Surrogate-model predictions

4H-SiC, (Ga_C–Sb_Si) defect complex; ML-HSE06; Eb (energy cost of separating the pair) for (Ga_C-Sb_Si)^+ from Ga_C^0 + Sb_Si^+ 0.27 eV
β-Si3N4, (Ta_Si–Zr_Si) defect complex; estimated HSE06; Eb (energy cost of separating the pair) for (Ta_Si-Zr_Si)^2- from Ta_Si^- + Zr_Si^- 0.77 eV